| compound | space group | theory | result |
|---|---|---|---|
| trigonal La4Nb8P9 | P3m1 | ML-r2SCAN meta-GGA | plasma frequency 2.1 eV |
| SrMg4Zn6Ge2Pd10 | Pmn21 | ML-r2SCAN meta-GGA | plasma frequency 4.1 eV |
| orthorhombic Pt2NiGa | Pmmn | ML-r2SCAN meta-GGA | plasma frequency 4.5 eV |
| Mg6Ni2Sn | Immm | ML-r2SCAN meta-GGA | plasma frequency 3.7 eV |
| rhombohedral W2PdPt3 | R3m | ML-r2SCAN meta-GGA | plasma frequency 5.0 eV |
| orthorhombic TiNbAlPt9 | Pmm2 | ML-r2SCAN meta-GGA | plasma frequency 2.5 eV |
| tetragonal YHf2Ru3 | P4/mmm | ML-r2SCAN meta-GGA | plasma frequency 5.1 eV |
| Ru3ZnInMg | P-6m2 | ML-r2SCAN meta-GGA | plasma energy in r2SCAN 4.5 eV |